Surrogate-model predictions

The C_i-Cu_i pair in wurtzite GaN was studied in estimated HSE06 (remark: shallow levels aren't counted), where its +3/+2 thermodynamic level below the CBM equals 2.61 eV.
A Ni atom at an interstitial site beside a Ge vacancy in argutite (GeO2) was studied in estimated HSE06 (remark: shallow levels aren't counted), where its transition level below conduction band (+1/0) equals 2.79 eV.